Surrogate-model predictions for known or invented materials (not first-principles results)

[ML-r2SCAN shifted to the HSE06 gap] Li2BeO2 (space group P21/c): birefringence at 589 nm = 0.0198
[ML-r2SCAN+rVV10] film of Nb2AlC(0001) (P63/mmc) on Si2N2O(110) (Cmc21): shortest distance across = 2.14 Å
[ML-r2SCAN+rVV10] C6H13O3B (space group P21/m): distance to the next conduction band = 0.11 eV
[ML-r2SCAN] AgAs2 (space group P21/c): electron Frohlich coupling = 0.089